Formula & Symmetry & System & Method & Remark & Result \\
\hline
trigonal Ca$_{2}$CdNiSn$_{2}$F$_{12}$ & P312 & - & ML-HSE & - & high-frequency dielectric constant 2.58 \\
amorphous SiO2/HfO2 with an oxide layer of 75% Yb and 25% Y & - & - & ML-r²SCAN & a learned potential made the glass; this method failed a lab check; the HfO2 is largely crystalline & threshold voltage shift -0.297 V \\
monoclinic CaMgNiWO6 & No. 3 & - & ML-HSE & - & estimated E$_{g}$ 4.34 eV \\
monoclinic MnTi(PO$_{4}$)$_{2}$ & P2$_{1}$/m & - & ML-r²SCAN+U & - & m$_{h}$* 12.8 m₀ \\
tetragonal TaRuAu & I4mm & - & ML-r²SCAN & - & room-temperature resistivity 34.0 micro-ohm cm \\
In$_{0.0625}$Ga$_{0.9375}$Sb/Hg$_{0.125}$Zn$_{0.375}$Cd$_{0.5}$Te heterostructure, pseudomorphic on GaSb(001) & - & - & ML-HSE06 with spin–orbit coupling & this method failed a lab check & band offset CBM(second layer) − CBM(first layer) 0.18 eV \\
orthorhombic Sr$_{3}$(BO$_{3}$)$_{2}$ & Pnnm & - & ML-r²SCAN & - & m$_{h}$* 2.61 m₀ \\
vanadium/zinc oxide (0001) contact & - & - & ML-r²SCAN with HSE06 band edges & this method failed a lab check & barrier height Φ$_{Bn}$ -0.56 eV \\
tetragonal Cu$_{2}$MgGeTe$_{4}$ & I$\bar{4}$ & H interstitial & an ML model of the study of a defect (r²SCAN, against HSE06's band edges) & further charges may be stable & defect formation energy at mid-gap under the most favorable growth conditions 1.69 eV \\
KAlIn2Ag2Te3Se3 & I212121 & - & ML-r²SCAN+rVV10 & - & m$_{h}$* 0.73 m₀ \\
orthorhombic Pr$_{2}$Mg$_{2}$Se$_{5}$ & Cmc2$_{1}$ & - & ML-r²SCAN+rVV10 & - & CBM effective mass 0.63 m₀ \\
ScP5 & P21/m & Sc vacancy, in the growth that favours it most & ML-r²SCAN+rVV10 with HSE06 band edges & further charges may be stable & defect formation enthalpy with the Fermi energy at midgap 2.93 eV \\
Mo$_{3}$Ge/AlGaAs$_{2}$(001) contact & - & - & ML-r²SCAN with HSE06 band edges & this method failed a lab check & barrier height Φ$_{Bn}$ 0.88 eV \\
rhombohedral Zn$_{4}$Te$_{3}$S & R3m & - & ML-r²SCAN+rVV10 & - & direction-averaged coefficient of linear thermal expansion (CLTE) at 300 K 8.2 ppm/K \\
Ti6NbRu7 & R-3 & (14-50) surface & ML-r²SCAN & - & surface energy 2.86 J m-2 \\
As-doped Ni at 900 K & - & - & ML-r²SCAN & - & segregation free energy at grain boundaries (ΔF$_{seg}$) -0.61 eV \\